Estimates for ideal, clean interfaces

ML-r2SCAN+rVV10 gives cubic ZnS(110) on CdZnTe2(112) [zincblende (110)] a separation work of 0.27 J m⁻².
ML-r2SCAN+rVV10 predicts that RuGa2(111) on BaSe(100) has a separation work of 0.74 J m⁻².
ML-r2SCAN+rVV10 gives a Tl(0001) coating on ilmenite-type MgTiO3(0001) (remark: this method failed a lab check: a work of adhesion's change between two substrates) an ideal work of separation (W_sep) of 0.67 J m⁻².
ML-r2SCAN+rVV10 predicts that PtSb(10-10) on Cr(110) has a separation work of 3.02 J m⁻².
ML-r2SCAN+rVV10 predicts that Cu3PSe4(010) on PdF4(110) has a separation work of 1.02 J m⁻².
ML-r2SCAN+rVV10 predicts that LaCuO3(11-20) on RbPrSe2(10-14) (remark: this method failed a lab check: work of separation) has a separation work of 1.37 J m⁻².
ML-r2SCAN+rVV10 predicts that P-31c Ti3O(10-11) on P42/nmc HfO2(001) (remark: this method failed a lab check: work of separation) has a separation work of 2.5 J m⁻².
ML-r2SCAN+rVV10 gives InTe(100) on Ni3Sn4(001) a separation work of 1 J m⁻².